# Estimates from a network trained on simulations for real and hypothetical materials (not calculations)

Ta4ThBi (P4/mcc)
functional: ML-r2SCAN
unscreened free-carrier plasma energy ħω_p: 3.14 eV